Estimates for ideal, clean interfaces

tetragonal AgLaOS(001) with an InSe(0001) [P6<sub>3</sub>/mmc] overlayer
functional: surrogate r²SCAN+rVV10
work of separation: 0.59 J/m²

tetragonal ZnF<sub>2</sub>(100) with a hexagonal Ru<sub>7</sub>B<sub>3</sub>(11-20) overlayer
functional: surrogate r²SCAN+rVV10
remark: this method failed a lab check: work of separation
work of separation: 1.12 J/m²

hexagonal Pd<sub>2</sub>Ge(11-21) with a hexagonal MoC(11-20) overlayer
functional: surrogate r²SCAN+rVV10
work of separation: 3.25 J/m²

orthorhombic YCuS<sub>2</sub>(100) with a tetragonal Cr<sub>5</sub>B<sub>3</sub>(112) overlayer
functional: surrogate r²SCAN+rVV10
remark: this method failed a lab check: work of separation
work of separation: 2.5 J/m²

pyroxene-type BiGaO<sub>3</sub>(001) with a rhombohedral LaCuO<sub>3</sub>(11-20) overlayer
functional: surrogate r²SCAN+rVV10
remark: this method failed a lab check: work of separation
work of separation: 1.39 J/m²

P-AuBr(001) with a rhombohedral NiS(10-11) overlayer
functional: surrogate r²SCAN+rVV10
remark: this method failed a lab check: work of separation
work of separation: 0.24 J/m²

cubic HfRu(110) with a cubic Co<sub>2</sub>MnGa(110) overlayer
functional: surrogate r²SCAN+rVV10
work of separation: 4.4 J/m²

tetragonal Ba<sub>2</sub>ZrO<sub>4</sub>(110) with a rhombohedral RbLuSe<sub>2</sub>(0001) overlayer
functional: surrogate r²SCAN+rVV10
work of separation: 0.21 J/m²

tetragonal Hf<sub>2</sub>Ge(211) with a tetragonal TiAlN<sub>2</sub>(001) [rock salt (100)] overlayer
functional: surrogate r²SCAN+rVV10
work of separation: 2.59 J/m²

L21 Co<sub>2</sub>FeAl(110) with a monoclinic TaAs<sub>2</sub>(20-1) overlayer
functional: surrogate r²SCAN+rVV10
work of separation: 2.77 J/m²

cubic ScAuSn(110) with a tetragonal CuInS<sub>2</sub>(110) overlayer
functional: surrogate r²SCAN+rVV10
work of separation: 1.5 J/m²

rock-salt KH(100) with a cubic CoSi(100) overlayer
functional: surrogate r²SCAN+rVV10
remark: this method failed a lab check: work of separation
work of separation: 0.76 J/m²

orthorhombic V<sub>2</sub>C(110) with a fcc Cu(110) overlayer
functional: surrogate r²SCAN+rVV10
work of separation: 4.47 J/m²

cubic Nb<sub>3</sub>Sn(111) with a tetragonal MoSi<sub>2</sub>(110) overlayer
functional: surrogate r²SCAN+rVV10
work of separation: 4.13 J/m²

orthorhombic Rb<sub>2</sub>S<sub>3</sub>(010) with a B2 YAg(100) overlayer
functional: surrogate r²SCAN+rVV10
remark: this method failed a lab check: work of separation
work of separation: 3.26 J/m²

film of CuPd(110) on valentinite-structured Sb<sub>2</sub>O<sub>3</sub>(100)
functional: surrogate r²SCAN+rVV10
remark: this method failed a lab check: a work of adhesion's change between two substrates
work of separation: 0.75 J/m²